These notes report only estimates from a machine-learned model of what the named methods would give, not calculations or measurements. Some random noise has been added.

For a system consisting of the Ir (fcc)/SiGe(110) heterointerface hosting Sn on a host lattice site (remark: an idealized interface), the surrogate DFT-r2SCAN segregation energy (best interface site versus semiconductor bulk, negative values favour pile-up) is 0.1 eV.
If you need the dopant segregation energy (best interface site relative to the semiconductor interior, negative if the interface is preferred) for the TiCu2Al (relaxed from COD 1541231)/Si(110) interface with the Al_i defect (remark: an idealized interface), surrogate DFT-r2SCAN gives -2.56 eV.
This section concerns RhSi (FeSi type) on Si(110) with Ga substituting for Si at the interface (remark: an idealized interface), whose solute segregation energy (energy with the dopant at its preferred interface site less that with it in the semiconductor) in surrogate DFT-r2SCAN is -1.32 eV.
If surrogate DFT-r2SCAN is used for the P-on-Si substitution at the interface of Si(001) with an overlayer of a-Ta0.7La0.3O2.2 (remark: an idealized interface; a learned potential made the glass), the resulting segregation energy (best interface site versus semiconductor bulk, negative values favour pile-up) is about -0.3 eV.
